Learned estimates of DFT results for real and hypothetical materials (not simulated directly).

* Pnma Co2Si(001) on Cmcm InI(010): ML-r2SCAN+rVV10 with HSE06 band edges (remark: this method failed a lab check) p-type Schottky barrier height 0.65 eV
* cubic LaPb$_3$ (110) on a β-Mg$_2$V$_2$O$_7$ (001) substrate: ML-r2SCAN+rVV10 with HSE06 band edges (remark: this method failed a lab check) p-type Schottky barrier height 3.84 eV
* fcc Pd (111) on a tetragonal MgSiAs$_2$ (100) substrate: ML-r2SCAN+rVV10 with HSE06 band edges (remark: this method failed a lab check) p-type Schottky barrier height 0.73 eV
* bcc Mo (110) on a cubic SrO (100) substrate: ML-r2SCAN+rVV10 with HSE06 band edges (remark: this method failed a lab check) p-type Schottky barrier height 3.55 eV